README: all listed values are machine-learned estimates of what the stated method would give and should not be cited as calculations or measurements. Some random noise has been added.

Within the ML-predicted HSE approximation, the binding energy of the added interstitial for the vacancy-centred Bi4V cluster in germanium (Ge) with interstitial Hf attached (remark: all defects neutral) takes the value 1.02 eV.
Note on a single Li interstitial held at a vacant site bordered by one S in substitutional positions in silicon: capture energy (drop in energy on adding one neutral interstitial to the neutral cluster) with ML-predicted HSE is 1.6 eV.
If ML-predicted HSE is used for interstitial N bound to a complex of one vacancy and two Ga on adjoining lattice sites in diamond cubic silicon (remark: all defects neutral), the resulting stepwise interstitial binding energy is about 4.1 eV.
ML-predicted HSE | the complex formed by an interstitial Cu atom and an interstitial Nb atom (Cu_i–Nb_i) in diamond-cubic Ge (Fd-3m) | binding energy (positive if they attract) (between neutral defects) | 0.6 eV
